These calculated values have been blurred a little, so none is exact

When a boron vacancy (V_B) in c-boron arsenide is calculated with approximate DFT-HSE06 (remark: at or just beyond a band edge in HSE06), the donor level (+/0) above Ev is -0.45 eV.
When the yttrium–vacancy complex (Y_Zr–V_O) in ordered Hf₀.₅Zr₀.₅O₂ (space group Pc, monoclinic) (long-range-ordered alloy) is calculated with approximate DFT-HSE06, the acceptor ionization energy (0/-) is 4.85 eV.
When Si on Hf's site next to a vacancy of O in HfO2 (space group Pca21) is calculated with approximate DFT-HSE06, the triple acceptor level (2-/3-) above Ev is 5.24 eV.
When the arsenic–sulfur complex (As_Si–S_O) in α-quartz silica (space group P3₂21, trigonal) is calculated with approximate DFT-HSE06, the acceptor ionization energy (0/-) is 3.82 eV.
When the carbon–hydrogen complex (C_As–Hᵢ) in aluminum arsenide (AlAs) is calculated with approximate DFT-HSE06, the transition level (0/2-) above Ev is 1.24 eV.
When N on O's site next to N on O's site in α-Al2O3 (space group R-3c) is calculated with approximate DFT-HSE06, the double acceptor level (-/2-) above Ev is 3.58 eV.
When Be on B's site next to Mg on B's site in h-BN (space group P63/mmc) is calculated with approximate DFT-HSE06 (remark: the host may rearrange around Be_B–Mg_B(+1); Be_B–Mg_B(0) has rearranged away from the named sites), the donor level (+/0) above Ev is -0.07 eV.
When the aluminum–aluminum complex (Al_Sc–Al_Sc) in cubic scandium oxide (space group Ia3̄, cubic) is calculated with approximate DFT-HSE06, the acceptor ionization energy (0/-) is 5.93 eV.
When Cl on S's site next to a vacancy of S in zinc-blende ZnS (space group F-43m) is calculated with approximate DFT-HSE06 (remark: the host may rearrange around Cl_S–v_S(0)), the donor level (+/0) above Ev is 2 eV.
We ran approximate DFT-HSE06 on the magnesium–strontium complex (Mg_Zr–Sr_Zr) in monoclinic zirconia (remark: the host may rearrange around Mg_Zr–Sr_Zr(0); the host may rearrange around Mg_Zr–Sr_Zr(-2)) and found that its transition level (0/2-) above Ev is 1.4 eV.
We ran approximate DFT-HSE06 on an oxygen vacancy (V_O) in cubic yttrium oxide (remark: at or just beyond a band edge in HSE06) and found that its double acceptor level (-/2-) above Ev is 5.61 eV.
We ran approximate DFT-HSE06 on the germanium–scandium complex (Ge_Si–Sc_Si) in 4H-silicon carbide (space group P6₃mc, hexagonal) and found that its acceptor ionization energy (0/-) is 0.79 eV.
We ran approximate DFT-HSE06 on the aluminum–yttrium complex (Al_La–Y_La) in A-type lanthanum oxide and found that its acceptor ionization energy (0/-) is 5.13 eV.